A fitted model's guesses for known or invented materials.

At the ML-r2SCAN with HSE06 band edges level, an Al_i center in V2WO8 (Cm) (in the growth that favours it most) (remark: further charges may be stable) shows a formation energy with Fermi level in mid gap of -1.70 eV.

At the ML-r2SCAN with HSE06 band edges level, a Cl_O center in CaLu2O4 (Pnma) (in the growth that favours it most) (remark: further charges may be stable) shows a formation energy with Fermi level in mid gap of 0.80 eV.

At the ML-r2SCAN+rVV10 with HSE06 band edges level, Te vacancy in Mg5TeS4 (I-4m2) (in the growth that favours it most) (remark: further charges may be stable) shows a formation energy with Fermi level in mid gap of 0.96 eV.

According to ML-r2SCAN+rVV10 with HSE06 band edges, a Pt_As center in As2Se3 (P21/c) (in the growth that favours it most) (remark: further charges may be stable) has a formation energy with Fermi level in mid gap of 1.47 eV.

At the ML-r2SCAN with HSE06 band edges level, a Va_P center in ZnAl3SnP5 (P1) (in the growth that favours it most) (remark: further charges may be stable) shows a formation energy with Fermi level in mid gap of 2.37 eV.

At the ML model of the study of a defect (r2SCAN, against HSE06's band edges) level, a Cl_i center in velikite (Cu2HgSnS4) (remark: further charges may be stable) shows a defect's formation energy in mid-gap, under the growth that favours it of 2.65 eV.

At the ML-r2SCAN+rVV10 with HSE06 band edges level, an In_Sn center in SnO (Pca21) (in the growth that favours it most) (remark: further charges may be stable) shows a formation energy with Fermi level in mid gap of 0.77 eV.

At the ML-r2SCAN+rVV10 with HSE06 band edges level, a Li_Cd center in CdZnTe2 (I-42d) (in the growth that favours it most) (remark: further charges may be stable) shows a formation energy with Fermi level in mid gap of -0.03 eV.

At the ML-r2SCAN+rVV10 with HSE06 band edges level, an O_S center in BaS3 (P-421m) (in the growth that favours it most) (remark: further charges may be stable) shows a formation energy with Fermi level in mid gap of 1.28 eV.

At the ML-r2SCAN+rVV10 with HSE06 band edges level, Mg on La's site in LaCu3Se3 (R-3) (in the growth that favours it most) (remark: further charges may be stable) shows a formation energy with Fermi level in mid gap of 0.07 eV.

At the ML-r2SCAN+rVV10 with HSE06 band edges level, an O_i center in Bi2O2S (R3m) (in the growth that favours it most) (remark: further charges may be stable) shows a formation energy with Fermi level in mid gap of 1.32 eV.

At the ML-r2SCAN with HSE06 band edges level, a Sm_Cd center in Cu2CdGeTe2S2 (C2) (in the growth that favours it most) (remark: further charges may be stable) shows a formation energy with Fermi level in mid gap of 1.67 eV.

According to ML-r2SCAN with HSE06 band edges, Ge on Dy's site in Dy4GeO8 (C2/m) (in the growth that favours it most) (remark: further charges may be stable) has a formation energy with Fermi level in mid gap of 1.43 eV.

At the ML-r2SCAN+rVV10 with HSE06 band edges level, a Va_In center in InSiTe3 (C2/m) (in the growth that favours it most) (remark: further charges may be stable) shows a formation energy with Fermi level in mid gap of 1.49 eV.

According to ML-r2SCAN+rVV10 with HSE06 band edges, a Ge_S center in AsS (Pbcn) (in the growth that favours it most) (remark: further charges may be stable) has a formation energy with Fermi level in mid gap of 1.52 eV.

According to ML-r2SCAN+rVV10 with HSE06 band edges, an As_Sb center in AlSbAs2 (Pnma) (in the growth that favours it most) (remark: further charges may be stable) has a formation energy with Fermi level in mid gap of 0.15 eV.

At the ML-r2SCAN with HSE06 band edges level, Mg on Si's site in BaAu2SiS4 (P422) (in the growth that favours it most) (remark: further charges may be stable) shows a formation energy with Fermi level in mid gap of 0.83 eV.

At the ML model of the study of a defect (r2SCAN, against HSE06's band edges, with one trapped carrier's self-interaction removed) level, Al vacancy in InGa2AlO6 (C2) (remark: further charges may be stable) shows a defect's formation energy in mid-gap, under the growth that favours it of 5.62 eV.

According to ML-r2SCAN+rVV10 with HSE06 band edges, Sb on Te's site in Cu2HgSiTe3Se (Cm) (in the growth that favours it most) (remark: further charges may be stable) has a formation energy with Fermi level in mid gap of 0.79 eV.

According to an ML model of the study of a defect (r2SCAN, against HSE06's band edges), a Mg_i center in Li3AlHfO5 (Cm) (remark: further charges may be stable) has a defect's formation energy in mid-gap, under the growth that favours it of 0.29 eV.

At the ML model of the study of a defect (r2SCAN+rVV10, against HSE06's band edges, with one trapped carrier's self-interaction removed) level, a N_Te center in Cd3ZnTe4 (I-42m) (remark: further charges may be stable) shows a defect's formation energy in mid-gap, under the growth that favours it of 2.53 eV.

At the ML-r2SCAN with HSE06 band edges level, a Si_B center in BP (F-43m) (in the growth that favours it most) (remark: further charges may be stable) shows a formation energy with Fermi level in mid gap of 1.35 eV.

According to ML-r2SCAN+rVV10 with HSE06 band edges, Sm on Ag's site in BaAg2GeSe4 (I222) (in the growth that favours it most) (remark: further charges may be stable) has a formation energy with Fermi level in mid gap of 2.54 eV.

According to ML-r2SCAN with HSE06 band edges, a C_O center in YNbO4 (I41/a) (in the growth that favours it most) (remark: further charges may be stable) has a formation energy with Fermi level in mid gap of 3.47 eV.

According to ML-r2SCAN with HSE06 band edges, a Va_F center in LaF3 (P63/m) (in the growth that favours it most) (remark: further charges may be stable) has a formation energy with Fermi level in mid gap of -1.73 eV.

According to ML-r2SCAN with HSE06 band edges, Nb on Zr's site in ZrPbO4 (I41md) (in the growth that favours it most) (remark: further charges may be stable) has a formation energy with Fermi level in mid gap of -0.36 eV.

According to ML-r2SCAN with HSE06 band edges, Zn vacancy in Zn3GaInTe6 (R3) (in the growth that favours it most) (remark: further charges may be stable) has a formation energy with Fermi level in mid gap of 0.50 eV.

At the ML-r2SCAN+rVV10 with HSE06 band edges level, an In_Cd center in CdSnAsP (I212121) (in the growth that favours it most) (remark: further charges may be stable) shows a formation energy with Fermi level in mid gap of -0.08 eV.

At the ML model of the study of a defect (r2SCAN+rVV10, against HSE06's band edges) level, a H_i center in Ag2HgGeOSe3 (Cm) (remark: further charges may be stable) shows a defect's formation energy in mid-gap, under the growth that favours it of 0.65 eV.

At the ML-r2SCAN with HSE06 band edges level, a F_Se center in VBi3Se8 (P21/c) (in the growth that favours it most) (remark: further charges may be stable) shows a formation energy with Fermi level in mid gap of 0.83 eV.

At the ML-r2SCAN with HSE06 band edges level, Cl on O's site in NaYW2O8 (P2/c) (in the growth that favours it most) (remark: further charges may be stable) shows a formation energy with Fermi level in mid gap of 0.70 eV.

According to ML-r2SCAN with HSE06 band edges, a Pr_As center in NaW2O5(AsO4) (P212121) (in the growth that favours it most) (remark: further charges may be stable) has a formation energy with Fermi level in mid gap of 3.88 eV.